These calculated values have been blurred a little, so none is exact

wurtzite GaN [P63mc], P on N's site next to Sn on Ga's site; approximate HSE06; neutral binding energy: -0.59 eV
cubic Sc2O3, F on O's site next to Zr on Sc's site; approximate HSE06; fixed-charge binding energy (q = +1): -0.27 eV
rutile TiO2 [P42/mnm], Al on Ti's site next to F on O's site; approximate HSE06 (remark: sensitive to the host's soft mode); thermodynamic charge transition level (+1/0) from the valence band: 0.61 eV
2H-AlN, first-neighbour pair formed by the V_N defect and Zr occupying one Al site; approximate HSE06; binding energy of the neutral pair: 2.35 eV
MgO, mobile interstitial Sb [+5], rock-salt; approximate r2SCAN (remark: 1 of the search's elastic bands or relaxations gave no result, which could hide a lower path; In r2SCAN another form that isn't compact lies up to 0.5 eV below the one that the barrier counts from); migration energy (in all three dimensions): 3.77 eV
monoclinic ZrO2, first-neighbour pair formed by Nb at a site normally held by Zr and substitutional Cl on the O site; approximate HSE06; E(+2/+1) − E_VBM: 3.82 eV
Si2N2O [Cmc21], N vacancy next to a Si vacancy; approximate HSE06 (remark: v_N–v_Si(-1) can rearrange into a lower defect; v_N–v_Si can rearrange into a lower defect); 0/-1 transition level relative to the CBM (downward): 5 eV
polar orthorhombic HfO2, nearest-neighbour pair of N at a site normally held by O and substitutional Ta on the Hf site; approximate HSE06 (remark: some electrons of N_O–Ta_Hf(-3) may be the host's own); fixed-charge binding energy (q = -3): 0.28 eV
Al2O3, interstitially diffusing As in charge state -1, θ-phase; approximate HSE06; rate-limiting migration barrier (along [0 1 0]): 0.2 eV
zinc-blende BAs, Be on B's site next to a vacancy of As; approximate HSE06 (remark: Be_B–v_As can rearrange into a lower defect; v_As(0) can rearrange into a lower defect); neutral complex dissociation energy: 2.13 eV
SiGe, ordered as zinc blende (the real alloy is random), As in place of one Si atom next to Ga in place of one Si atom; approximate HSE06 (remark: As_Si–Ga_Si(0) can rearrange into a lower defect); fixed-charge binding energy (q = 0): 0.5 eV
molybdenite (MoS2) [P63/mmc], one F atom in place of a host S atom directly beside substitutional W on the Mo site; approximate HSE06; reaction energy gain for F_S(-1) + W_Mo(0) → F_S–W_Mo(-1): 0.05 eV
bulk 2H-WSe2, substitutional N on the Se sublattice paired with Ta replacing a W atom; approximate HSE06; transition level above valence band (-1/-2): 1.48 eV
cubic In2O3, Ga substituting for In and N at a site normally held by O side by side; approximate HSE06; energy lowering upon pairing, Ga_In(0) + N_O(+2) → Ga_In–N_O(+2): 0.92 eV
beta-Ga2O3, Zn on Ga's site next to interstitial Ga; approximate HSE06; equilibrium binding energy at the conduction band's bottom: 1.14 eV
rutile GeO2, nearest-neighbor pair of a N_O substitution and As replacing a Ge atom; approximate HSE06; binding energy (positive if they attract) (Fermi level at mid-gap): 0.54 eV
3C-GaP, Mg_Ga substitution paired with Mg substituting for Ga; approximate HSE06; -1/-2 level below the conduction band minimum: 1.93 eV
4H-SiC [P63mc], Ga substituting for Si in the first coordination shell of interstitial O; approximate HSE06; fixed-charge binding energy (q = -1): -0.34 eV
HfZrO4 [Pc], C on O's site next to Sc on Hf's site, an ordered alloy; approximate HSE06; transition level above valence band (+2/+1): 2.77 eV
sphalerite-type CdTe, H_i defect directly beside a single Cd vacancy; approximate HSE06; binding energy for all-neutral constituents: 1.79 eV
diamond cubic Si [Fd-3m], nearest-neighbor pair of interstitial lithium and substitutional gold on the silicon sublattice; approximate HSE06; E_C − ε(0/-1): -0.07 eV
Rh [Fm-3m], vacancy-mediated palladium diffusion, fcc, on Rh's site, paired with a vacancy of Rh; approximate r2SCAN; migration barrier (in all three dimensions): 1.62 eV
α-quartz SiO2 [P3221], substitutional Zr on the Si site and C on the O sublattice on neighbouring sites; approximate HSE06; binding energy with pair and constituents neutral: -0.5 eV
zinc-blende InP, S_P-V_In pair; approximate HSE06 (remark: S_P–v_In can rearrange into a lower defect; v_In can rearrange into a lower defect); binding energy (attraction positive) for S_P(+1) + v_In(-3) → S_P–v_In(-2): 1.4 eV
Si3N4 [P63/m], migration of interstitial Zn, β-phase, charge 0; approximate r2SCAN; kinetic barrier to long-range diffusion (along [0 0 1]): 0.28 eV
C [Fd-3m], Be on C's site next to interstitial C; approximate HSE06 (remark: Be_C–C_i(0) has rearranged away from the named sites); ε(0/-2) − E_V: 4.09 eV
zinc-blende GaAs [F-43m], Si_Ga-Si_Ga complex; approximate HSE06 (remark: at or just beyond a band edge in HSE06); ε(+2/+1) above the valence band maximum: 1.19 eV
zinc-blende ZnSe, Li_Zn substitution paired with a Se vacancy; approximate HSE06; E(+1/-1) − E_VBM: 1.83 eV